Surrogate-model predictions

Zr-ended SrZrO₃(101) (orthorhombic perovskite type)–CuZn(110) interface | ML-predicted r2SCAN+rVV10 (remark: this method failed a lab check: a work of adhesion's change between two substrates) | work of separation (WoS) 1.11 J m⁻²
MnIr(112)/Li₂S(111) interface | ML-predicted r2SCAN+rVV10 (remark: this method failed a lab check: work of separation) | work of interfacial separation 1.21 J m⁻²
Fm-3m Co2FeAl(100) on Pm-3m ThTe(110) | ML-predicted r2SCAN+rVV10 | work of interfacial separation 3.34 J m⁻²
TaN-ended TaN(112̄1) (ε-TaN structure)–Sr(001) interface | ML-predicted r2SCAN+rVV10 (remark: this method has passed no lab check, and failed one on pairs that react) | work of separation (WoS) 1.87 J m⁻²
LaMg₃(111)/GdAlO₃(110) interface | ML-predicted r2SCAN+rVV10 (remark: this method failed a lab check: work of separation) | work of interfacial separation 1.86 J m⁻²
Fm-3m Cu(110) on P21/m HfSe3(001) | ML-predicted r2SCAN+rVV10 (remark: this method failed a lab check: work of separation) | work of interfacial separation 1.32 J m⁻²
LuNiSb(100)/Ba₂ZrO₄(001) interface | ML-predicted r2SCAN+rVV10 | work of interfacial separation 1.44 J m⁻²
Pd₄Se(001)/Y₂MoO₆(010) interface | ML-predicted r2SCAN+rVV10 (remark: this method failed a lab check: work of separation) | work of interfacial separation 1.41 J m⁻²
monoclinic MoO₂(100)/Cr₂AlC(0001) interface | ML-predicted r2SCAN+rVV10 | work of interfacial separation 2.98 J m⁻²
R-3 Mo3Te4(10-11) on P6/mmm NbAu2(10-10) | ML-predicted r2SCAN+rVV10 | work of interfacial separation 2.17 J m⁻²
WB₂(0001)/Rh(100) interface | ML-predicted r2SCAN+rVV10 | work of interfacial separation 6.45 J m⁻²
TaGe₂(101̄0)/Ta(100) interface | ML-predicted r2SCAN+rVV10 | work of interfacial separation 4.12 J m⁻²
PdSi(011)/Pd(111) interface | ML-predicted r2SCAN+rVV10 | work of interfacial separation 3.77 J m⁻²
Rh(110)/Ti₂O₃(011̄2) interface | ML-predicted r2SCAN+rVV10 | work of interfacial separation 3.16 J m⁻²
Nb₆C₅(111̄)/ZrB₁₂(111) interface | ML-predicted r2SCAN+rVV10 | work of interfacial separation 4.08 J m⁻²
NbIr₃(110)/Sr₃Sn₂O₇(100) interface | ML-predicted r2SCAN+rVV10 (remark: this method failed a lab check: work of separation) | work of interfacial separation 1.41 J m⁻²